Predictions of a model fitted to DFT for known or invented materials (not first-principles results):

Calculations on PdSb4 (No. 14) with ML-r²SCAN yield a plasma frequency of 3.8 eV.